Estimated by a model fitted to DFT

| compound | functional | remark | separation work [J/m²] |
|---|---|---|---|
| film of MoGe2(001) [Pnma] on FeCo(110) [Pm-3m] | surrogate r2SCAN+rVV10 | - | 3.6 |
| P4/mmm SrNb4O6(001) on Fm-3m Pd(100) | surrogate r2SCAN+rVV10 | - | 1.9 |
| film of Ta5Si3(101) [I4/mcm] on K3As(10-10) [P6_3/mmc] | surrogate r2SCAN+rVV10 | this method failed a lab check: work of separation | 1.3 |
| film of SrBi2Ta2O9(100) [Cmc2_1] on Sr2TiO4(001) [I4/mmm] | surrogate r2SCAN+rVV10 | - | 1.5 |